Estimates for ideal, clean interfaces

Na3Sb (10-10) [P6_3/mmc] on GaP (110) [F-43m] | ML-r2SCAN+rVV10 | work of separation: 0.5 J/m²
Hf3Ge2 (100) [P4/mbm] on Ni3Ge (100) [Pm-3m] | ML-r2SCAN+rVV10 | work of separation: 4.9 J/m²
YPt2 (110) [Fd-3m] on YCrO3 (001) [Pnma] | ML-r2SCAN+rVV10 (remark: this method failed a lab check: work of separation) | work of separation: 2.2 J/m²
Im-3m Mo(110) on Pn-3m Ag2O(110) | ML-r2SCAN+rVV10 (remark: this method failed a lab check: work of separation) | work of separation: 4.5 J/m²
RuAl (100) [Pm-3m] on Hf2Ge (101) [I4/mcm] | ML-r2SCAN+rVV10 | work of separation: 4.9 J/m²
Ta3N5 (001) [Cmcm] on K2S (110) [Fm-3m] | ML-r2SCAN+rVV10 | work of separation: 1.3 J/m²
Dy (10-11) [P6_3/mmc] on PrHg (110) [Pm-3m] | ML-r2SCAN+rVV10 | work of separation: 1.9 J/m²
Pm-3m CsPbCl3(100) on Fd-3m ZnAl2O4(100) | ML-r2SCAN+rVV10 | work of separation: 1.3 J/m²
R-3m PdCoO2(01-12) on P21/m Pt6Si5(001) | ML-r2SCAN+rVV10 | work of separation: 2.9 J/m²
Nb2C (0001)/Al3Sc (111) interface | ML-r2SCAN+rVV10 (remark: this method has passed no lab check, and failed one on pairs that react) | work of separation: 3.9 J/m²
Pnnm FeSe2(010) on Amm2 BaTiO3(010) | ML-r2SCAN+rVV10 | work of separation: 0.5 J/m²
Si2CN4 (100) [Aea2] on BaSe (100) [Fm-3m] | ML-r2SCAN+rVV10 | work of separation: 0.8 J/m²
Pnma ZrGe(010) on F-43m GaP(100) | ML-r2SCAN+rVV10 (remark: this method failed a lab check: work of separation) | work of separation: 1.9 J/m²
V8N (100) [P4_2/mnm] on TaO2 (100) [P4_2/mnm] | ML-r2SCAN+rVV10 | work of separation: 3.2 J/m²
Mo3B2 (201) [P4/mbm] on V3B4 (001) [Immm] | ML-r2SCAN+rVV10 | work of separation: 4.8 J/m²
Nb3Te4 (10-10) [P6_3/m] on RhSi (100) [P2_13] | ML-r2SCAN+rVV10 | work of separation: 1.6 J/m²
Im-3m Mo(100) on P4/mcc NbTe4(100) | ML-r2SCAN+rVV10 | work of separation: 2.6 J/m²
P63/mmc NbSe2(0001) on Pm-3m ScRh3(111) | ML-r2SCAN+rVV10 | work of separation: 2.1 J/m²
MoO2 (101) [P4_2/mnm] on RbAgO (101) [I4/mmm] | ML-r2SCAN+rVV10 (remark: this method failed a lab check: work of separation) | work of separation: 0.5 J/m²
Ge (110) [Fd-3m] on RbLuS2 (10-14) [R-3m] | ML-r2SCAN+rVV10 | work of separation: 0.6 J/m²
Zn (0001) [P6_3/mmc] on ZnF2 (110) [P4_2/mnm] | ML-r2SCAN+rVV10 (remark: this method failed a lab check: work of separation) | work of separation: 0.6 J/m²
P42/mnm ZnSb2O6(101) on R-3m NaTlO2(10-14) | ML-r2SCAN+rVV10 | work of separation: 0.7 J/m²
I4/mcm CoSn2(110) on P63/mmc Ho(0001) | ML-r2SCAN+rVV10 | work of separation: 3 J/m²
I4/mcm Ta2Ni(101) on P42/mnm MoO2(100) | ML-r2SCAN+rVV10 | work of separation: 3.3 J/m²
HfO2 (101) [P4_2/nmc] on CdSe (10-10) [P6_3mc] | ML-r2SCAN+rVV10 | work of separation: 0.5 J/m²
Nb (110) [Im-3m] on Cs2PtCl6 (110) [Fm-3m] | ML-r2SCAN+rVV10 (remark: this method failed a lab check: work of separation) | work of separation: 2.1 J/m²
NiS (11-20) [R3m] on HfW2 (100) [Fd-3m] | ML-r2SCAN+rVV10 | work of separation: 4.4 J/m²
Mo2N (100)/Zr (0001) interface | ML-r2SCAN+rVV10 (remark: this method has passed no lab check, and failed one on pairs that react) | work of separation: 4.5 J/m²
MoTe2 (0001) [P6_3/mmc] on InN (11-20) [P6_3mc] | ML-r2SCAN+rVV10 | work of separation: 0.5 J/m²
YGe3 (010) [Cmcm] on Pt3Ge2 (001) [Pnma] | ML-r2SCAN+rVV10 | work of separation: 2.4 J/m²
Tc (0001) [P6_3/mmc] on Sc3InN (111) [Pm-3m] | ML-r2SCAN+rVV10 | work of separation: 4 J/m²
YMg (110) [Pm-3m] on Zr3Si (100) [P4_2/n] | ML-r2SCAN+rVV10 | work of separation: 2.5 J/m²